MoTe$_{2}$ monolayer/Zn(0001) by ML-r2SCAN+rVV10 => unrelaxed work of separation W$_{sep}$ 0.5 J m⁻²
Mo(110) on WO3(001) (monoclinic tungsten trioxide structure) by ML-r2SCAN+rVV10 with HSE06 band edges => electron injection barrier 0.1 eV
amorphous Mg$_{0.59}$Si$_{0.41}$O$_{x}$N$_{y}$ (N/(N+O) = 0.05) by ML-r²SCAN (remark: a learned potential made the glass) => estimated E$_{g}$ (with band tails) 3.7 eV
C6H7BrO4 (P-1) by ML-r²SCAN => r2SCAN high-frequency relative permittivity 2.7
amorphous Zr39B31Mg30 oxynitride with 26% N by ML-r2SCAN+rVV10 (remark: a learned potential made the glass) => gravimetric density 4.0 g/cc
Si$_{8}$Co$_{3}$Cu (C222) by ML-r²SCAN => plasma energy 4.0 eV
interface of In$_{0.25}$Ga$_{0.75}$As$_{0.625}$P$_{0.375}$ with In$_{0.3125}$Ga$_{0.6875}$As$_{0.5}$P$_{0.5}$ grown on GaAs(001) by ML-HSE06 + SOC (remark: this method failed a lab check) => conduction band offset E$_{c}$(In$_{0.3125}$Ga$_{0.6875}$As$_{0.5}$P$_{0.5}$) − E$_{c}$(In$_{0.25}$Ga$_{0.75}$As$_{0.625}$P$_{0.375}$) 0.0 eV
AgCuF$_{3}$ (R$\bar{3}$), Ag_Cu + Cu_Ag antisite pair, charge: 0 by ML-r²SCAN => antisite pair formation energy (nearby sites) 1.0 eV
Be4Zn5Cu6Sn5O20 (P3m1), Sb on Sn's site, in the growth that favours it most by ML-r2SCAN with HSE06 band edges (remark: further charges may be stable) => formation energy for E$_{F}$ in the middle of the band gap 0.6 eV
CuPd(110)/C-terminated Ti$_{3}$AlC(001) by ML-r2SCAN+rVV10 (remark: this method failed a lab check) => interface separation energy 3.7 J m⁻²
Ti$_{4}$Mo$_{2}$C$_{3}$Se$_{3}$ (C2/c) by ML-r²SCAN => plasma energy 2.4 eV
a-HfSiO$_{4}$ with a RuY overlayer by ML-r²SCAN (remark: a learned potential made the glass; this method failed a lab check) => effective workfunction Φ$_{eff}$ 3.7 eV